Approximate values: calculated results with some random noise added.

For reference, the approximate DFT (r2SCAN) energy at an interstitial site in the interface with respect to the main interfacial site for Cu as an interstitial at the interface of In0.5Ga0.5As on InP(001) (1.43×10¹⁴ per cm²) is about -0.06 eV.
Checked the approximate DFT (r2SCAN) energy difference ΔE (Ge site in the bulk-like region of Si$_{0.25}$Ge$_{0.75}$ minus main interfacial site) for tellurium replacing germanium or silicon at the interface between the Ge layer and the Si$_{0.25}$Ge$_{0.75}$(001) substrate (1.59×10¹⁴ atoms/cm²) (remark: the alloy is an ordered stand-in) and got about 0.02 eV.
Approximate DFT (r2SCAN) predicts the energy for Si-site substitution in the second Si$_{0.5}$Ge$_{0.5}$ atomic layer with respect to the main interfacial site for a substitutional Zn impurity (Ge or Si site) at the Si$_{0.5}$Ge$_{0.5}$-on-Si(001) interface (1.69×10¹⁴ atoms/cm²) (remark: the alloy is an ordered stand-in) to be 0.01 eV.
Entry for a substitutional Zn impurity (Ge or Si site) at the Si$_{0.75}$Ge$_{0.25}$-on-Si(001) interface (1.69×10¹⁴ atoms/cm²) (remark: the alloy is an ordered stand-in): approximate hybrid DFT (HSE06) energy on the substitutional site in the interior of Si relative to the main interface site = 0.3 eV.
The approximate hybrid DFT (HSE06) functional places the energy for As-site substitution in the second Al$_{0.5}$Ga$_{0.5}$As atomic layer with respect to the main interfacial site for C incorporated on the As sublattice at the Al$_{0.5}$Ga$_{0.5}$As-on-GaAs(001) interface (1.56×10¹⁴ atoms/cm²) at 0.04 eV.
Turning to the oxygen interstitial defect at the interface formed by Si$_{0.5}$Ge$_{0.5}$ on the (001) face of silicon (1.69×10¹⁴ atoms/cm²) (remark: the alloy is an ordered stand-in), the approximate hybrid DFT (HSE06) energy at an interstitial site in the interface with respect to the main interfacial site amounts to about -0.01 eV.
The approximate hybrid DFT (HSE06) prediction for the energy on the Ge site in the first atomic layer of Si$_{0.25}$Ge$_{0.75}$ relative to the main interface site of tellurium replacing germanium or silicon at the interface between the Ge layer and the Si$_{0.25}$Ge$_{0.75}$(001) substrate (1.59×10¹⁴ atoms/cm²) (remark: the alloy is an ordered stand-in) is about 0.0 eV.
Question: For S incorporated on the N sublattice at the Al$_{0.25}$Ga$_{0.75}$N-on-GaN(0001) interface (2.85×10¹⁴ atoms/cm²), what is the energy difference ΔE (N site in the bulk-like region of GaN minus main interfacial site) in approximate DFT (r2SCAN)? Answer: 0.0 eV.
The energy of an interstitial in Ge away from the interface, relative to the main interface site that approximate hybrid DFT (HSE06) assigns to the copper interstitial defect at the interface formed by Si$_{0.5}$Ge$_{0.5}$ on the (001) face of germanium (1.55×10¹⁴ atoms/cm²) (remark: another sort of site lies lower; the alloy is an ordered stand-in) is 0.28 eV.
For Li_i at the Ge/Si(111) heterointerface (1.95×10¹⁴ atoms/cm²), the approximate hybrid DFT (HSE06) energy at an interstitial site in the interface with respect to the main interfacial site is about -0.02 eV.
The approximate DFT (r2SCAN) functional places the energy of an interstitial in Ge away from the interface, relative to the main interface site for the copper interstitial defect at the interface formed by GaAs on the (110) face of germanium (1.46×10¹⁴ atoms/cm²) (remark: another sort of site lies lower) at about 0.0 eV.
For O in place of N at the interface of Al0.25Ga0.75N on GaN(0001) (2.85×10¹⁴ per cm²), the energy difference ΔE (N site in the bulk-like region of Al$_{0.25}$Ga$_{0.75}$N minus main interfacial site) at the approximate DFT (r2SCAN) level of theory is 0.0 eV.
Modelling O in place of N at the interface of Al0.25Ga0.75N on GaN(0001) (2.85×10¹⁴ per cm²) with approximate DFT (r2SCAN), one finds that the energy on the N site in the first atomic layer of Al$_{0.25}$Ga$_{0.75}$N relative to the main interface site is about 0.1 eV.
At the approximate hybrid DFT (HSE06) level, the energy for N-site substitution in the second GaN atomic layer with respect to the main interfacial site for Se incorporated on the N sublattice at the Al$_{0.25}$Ga$_{0.75}$N-on-GaN(0001) interface (2.85×10¹⁴ atoms/cm²) is 0.03 eV.
Evaluating the energy on the P site in the first atomic layer of In$_{0.5}$Ga$_{0.5}$P relative to the main interface site for Te incorporated on the P sublattice at the In$_{0.5}$Al$_{0.5}$P-on-In$_{0.5}$Ga$_{0.5}$P(001) interface (1.55×10¹⁴ atoms/cm²) with approximate DFT (r2SCAN) gives about 0.09 eV.
